Estimates for ideal, clean interfaces

- Tc(101̄1)/MgAg(110) interface: ML-predicted r2SCAN+rVV10 W_sep 3 J m⁻²
- Be(101̄0)/LaAsTe(101) interface: ML-predicted r2SCAN+rVV10 (remark: this method failed a lab check: work of separation) W_sep 0.96 J m⁻²
- Ca(001) on Y2SiO5(001) (X2 oxyorthosilicate structure): ML-predicted r2SCAN+rVV10 (remark: this method failed a lab check: a work of adhesion's change between two substrates) W_sep 1.26 J m⁻²
- BaF₂(111)/BaSe₃(100) interface: ML-predicted r2SCAN+rVV10 W_sep 0.48 J m⁻²
- Sr(111) on HfO2(110) (polar orthorhombic hafnia structure): ML-predicted r2SCAN+rVV10 (remark: this method failed a lab check: a work of adhesion's change between two substrates) W_sep 1.46 J m⁻²
- Ag₂SeO₄(001)/LuNbO₄(110) interface: ML-predicted r2SCAN+rVV10 W_sep 0.9 J m⁻²
- ThTe(110)/Rb₂S(111) interface: ML-predicted r2SCAN+rVV10 (remark: this method failed a lab check: work of separation) W_sep 0.42 J m⁻²
- Zr₃Te(110)/ZnF₂(100) interface: ML-predicted r2SCAN+rVV10 (remark: this method failed a lab check: work of separation) W_sep 2.86 J m⁻²
- LaMg₂(110)/Y₂C(0001) interface: ML-predicted r2SCAN+rVV10 W_sep 1.65 J m⁻²
- P4/mbm Hf3Ge2(100) on Pbca HfO2(001): ML-predicted r2SCAN+rVV10 (remark: this method failed a lab check: work of separation) W_sep 2.44 J m⁻²
- Pb(001) on top of HfSi(111) (FeB structure): ML-predicted r2SCAN+rVV10 (remark: this method has passed no lab check, and failed one on pairs that react) W_sep 1.36 J m⁻²
- I41/amd Sn(100) on P6/mmm YB2(11-20): ML-predicted r2SCAN+rVV10 W_sep 1.85 J m⁻²
- CuAl(101̄)/MoSi₂(101) interface: ML-predicted r2SCAN+rVV10 W_sep 2.97 J m⁻²
- AgMg(110) on top of KBr(110) (rock salt structure): ML-predicted r2SCAN+rVV10 (remark: this method failed a lab check: a work of adhesion's change between two substrates) W_sep 0.33 J m⁻²
- Fe(110) on BeAl2O4(101) (olivine structure): ML-predicted r2SCAN+rVV10 (remark: this method failed a lab check: a work of adhesion's change between two substrates) W_sep 1.5 J m⁻²
- Fe(110) on KTaO3(110) (cubic perovskite structure): ML-predicted r2SCAN+rVV10 (remark: this method failed a lab check: a work of adhesion's change between two substrates) W_sep 1.24 J m⁻²